K2LiRhCl6 (space group R3)
functional: ML-r²SCAN+SOC
spin splitting of the conduction band: 0 meV

KCs2VCl6 (space group P-1)
functional: ML-r²SCAN+U+rVV10 shifted to the HSE06 gap
coefficient of direct absorption for 589 nm light: 0 per μm

Ca3LaSn3GeSb4 (space group C2/m)
functional: ML-r²SCAN
solar absorptance of an opaque sample: 41 %

GdBi11O12(SO3)6 (space group P1), at 300 K
functional: ML-r²SCAN
heat-capacity-weighted anharmonic phonon linewidth as a percentage of frequency: 6.1